Machine-learning estimates, not calculations

According to ML-r2SCAN+rVV10, Fd-3m YRh2(110) on Pmmn CuTe(001) has an interface separation energy of 1.64 J/m².